Machine-learning estimates, not calculations

Task: estimate the ML-hybrid DFT (HSE06) result for an yttrium atom occupying a lanthanum lattice site adjacent to an interstitial vanadium atom in rhombohedral LAO.
Answer: binding energy E_b (neutral pair from neutral constituents, positive = bound) 0.3 eV

Task: estimate the ML-hybrid DFT (HSE06) result for P on S's site next to Si on Mo's site in 2H-MoS2 [P63/mmc].
Answer: binding energy E_b (Fermi level at the valence band maximum, positive = bound) 0.63 eV

Q: What does ML-hybrid DFT (HSE06) give for a silver–lithium defect pair (Ag_Si–Li_i) in silicon-I?
A: The binding energy E_b (Ag_Si′ + Li_i^{•} → (Ag_Si–Li_i)^{×}, positive = bound) is 0.85 eV.

Q: What does ML-predicted hybrid DFT (HSE06) give for a germanium–nickel defect pair (Ge_Si–Ni_C) in 4H-silicon carbide?
A: The binding energy E_b (Ge_Si^{×} + Ni_C^{••} → (Ge_Si–Ni_C)^{••}, positive = bound) is 0.25 eV.